Estimates, from a fitted model

# ML-estimated Debye temperature [K]; ML-estimated atomic volume [Å³]
Mn2.394Ni0.266Rh5B2: 362 12.18
SrAsPt3: 188 18.90
TaO0.9Se0.1Pd2 (Fm-3m): 231 13.53
YbV6S6: 405 15.61
NbTi0.92Mn0.08: 273 17.47
Tm4NiPd: 194 23.2
V2Ge0.55As0.45C: 556 11.81
LaCrB2Ru2Au5: 221 15.73
Sr2ZnCu2Hg2S2: 226 21.1
Ti2.68Ni2Sn0.32: 389 14.40
Na2Gd2GeSe6: 191 26.4
NaGaSi2: 356 20.9
VSiRuSe: 333 15.10
Cr1.29Ti0.86Ir5B2: 344 12.47
GdAl6Ge6: 337 20.1
LuAlAu: 238 19.63
LaPdPb4Ge2: 160 25.2
Ti4Ga2O: 433 14.22
Ce2V3Zn5: 266 18.05
Mg0.79SiNi1.21O4: 701 9.84
La2NbBr3: 181 30.3
Y2Te3: 207 33.5
Zr0.05Ti0.95Te3: 188 26.6
MnGeMo (P-62m): 397 14.17
TaSe0.69O1.31: 247 15.62
CaB12Os3.2Ru0.8: 612 9.44
EuNi4: 312 14.22
YGaSi: 394 19.69
EuBa2Sb2 (P-3m1): 166 40.9
Eu4In12Ag2Pt3: 185 24.1
Na2Zr2As2O: 260 19.70
ordered In0.875Al0.125As: 251 27.1